Estimates for ideal, clean interfaces

formula, theory, remark, work of separation W_sep [J m⁻²]
KAs(010) with an In(101) overlayer, ML-r²SCAN+rVV10, this method failed a lab check: work of separation, 0.37